Estimated by a model fitted to DFT

[surrogate DFT-HSE06] monoclinic hafnium oxide, (Cr(i)–K(i)) defect complex (remark: shallow levels aren't counted): transition level above valence band (+2/+1) = 3.46 eV
[ML-estimated DFT-HSE06] diamond cubic silicon, (Ag(Si)–Te(Si)) defect complex (remark: shallow levels aren't counted): transition level below conduction band (0/-1) = 0.23 eV
[surrogate DFT-r2SCAN] Ga2O3 (gallium oxide) (space group No. 12), diffusion of interstitial Mo, β-phase, q = +3: migration barrier = 1.39 eV
[surrogate DFT-HSE06] zinc blende indium phosphide, (Ga(P)–In(P)) defect complex: binding energy (positive if they attract) (Fermi level at the valence band's top) = 0.28 eV